Q: What does an ML model of a learned potential give for glassy Y0.56Ge0.24Al0.2O1.62?
A: The ρ_mass is 4.5 g/cm^3.

Q: What does ML-HSE06 hybrid DFT give for Ba3W2PtO9 (Pmmn)?
A: The estimated bandgap energy is 1.7 eV.

Q: What does ML-r2SCAN with hybrid band edges give for a-AlNbO4 on an AlGaAs2 substrate (remark: a learned potential made the glass; this method failed a lab check)?
A: The CBM of the insulator relative to the semiconductor is 0.3 eV.

Task: estimate the ML-r2SCAN+U result for the (2 2 -1) NaMgScMoO6 surface (C2, No. 5).
Answer: surface energy per unit area 0.9 J m⁻²

Q: What does ML-r2SCAN+rVV10 with HSE06 band edges give for monolayer ZrNCl on Ag(111) (remark: this method failed a lab check)?
A: The Φ_Bn is 0.1 eV.

Task: estimate the ML-r2SCAN with HSE06 band edges result for C on O's site in Rb14Cd2O9 (P-3) (remark: further charges may be stable).
Answer: (+/0) defect level above the top of the valence band 2.0 eV

Task: estimate the ML-RPBE result for the (110) surface of Hf8Si7Os2 (Pm-3m).
Answer: adsorption energy of atomic chlorine at the GGA-RPBE level -2.3 eV

Q: What does ML-HSE06 hybrid DFT give for glassy Si0.74Ti0.17Mg0.09O1.91 (remark: a learned potential made the glass)?
A: The estimated band gap (tail states included) is 4.5 eV.

Task: estimate the ML-r2SCAN+rVV10 result for glassy Ga0.11Te0.67Se0.22 (remark: a learned potential made the glass).
Answer: formation energy per atom -0.1 eV/atom

Task: estimate the ML-r2SCAN with HSE06 band edges result for ScCu2Ga/GaAs (110) (remark: this method failed a lab check).
Answer: Φ_Bn 0.4 eV

Task: estimate the ML-r2SCAN+rVV10 result for the orthorhombic Sr2Nb2O7 (010)/cubic TiNiSn (110) interface (remark: this method failed a lab check).
Answer: ideal work of separation (W_sep) 1.4 J m⁻²

Task: estimate the ML-r2SCAN+rVV10 result for the cubic BaS (100)/hexagonal WSe2 (0001) interface (remark: this method failed a lab check).
Answer: ideal work of separation (W_sep) 0.4 J m⁻²

Task: estimate the ML-r2SCAN with HSE06 band edges result for I at the O position in SrVO2(SeO3)F (Pbca, No. 61) (remark: further charges may be stable).
Answer: (+/0) defect level above the top of the valence band 2.9 eV

Task: estimate the ML-HSE06 with spin–orbit coupling result for an InSb0.125As0.875/Hg0.375Mg0.625S0.5625Se0.4375 heterostructure grown on InAs(001) (remark: this method failed a lab check).
Answer: CBM of the second layer relative to the first layer 0.5 eV

Q: What does ML-r2SCAN+rVV10 with HSE06 band edges give for the rhombohedral RbSmSe2 (10-11)/trigonal Ge2As2Te5 (0001) heterointerface (remark: 4f levels left out)?
A: The VBM of the film relative to the substrate is -0.6 eV.

Task: estimate the ML-r2SCAN+rVV10 result for C11H21S3 (Cc).
Answer: effective mass of electrons 6 m_0